Approximate values: calculated results with some random noise added.

Note that the approximate r2SCAN+rVV10 ideal work of separation for BaAg2(112) [Imma] grown on TiN(100) [Fm-3m] is about 0.6 J m-2.
The table lists the approximate HSE06+SOC band offset VBM(first layer) − VBM(second layer) for the In0.1875Al0.0625Ga0.75As/GaAs interface, strained to GaAs (001) as about 0.00 eV.
When the Al0.5Ga0.5N/In0.25Al0.6875Ga0.0625N interface, strained to GaN (0001) is treated with approximate HSE06+SOC, the band offset CBM(second layer) − CBM(first layer) is about -0.3 eV.
For a system consisting of PtCoO2(01-12) [R-3m] grown on FeSe2(101) [Pnnm] (remark: this method failed a lab check: work of separation), the approximate r2SCAN+rVV10 ideal work of separation is about 0.83 J m-2.
The approximate HSE06 prediction for the E_bind (neutral pair from neutral constituents, positive = bound) of Be on B's site next to O on N's site in BN (F-43m) is about 7.05 eV.
Approximate r²SCAN | the As(Si)-Ge(Si) associate in diamond cubic silicon (Fd-3m) | minimum computed energy of the pair at 5.45 Å relative to the pair at its shortest separation (total charge +1) | about 0.08 eV
Method: approximate r2SCAN with HSE06 band edges; property: ΦBn; structure: LaPt5 on top of β-Ga2O3(100) (remark: this method failed its lab check); value: about 0.29 eV.
We report the approximate r2SCAN with HSE06 band edges ΦBp for La3Sn7 on top of GaSb(001) (remark: this method failed its lab check) as about 0.78 eV.
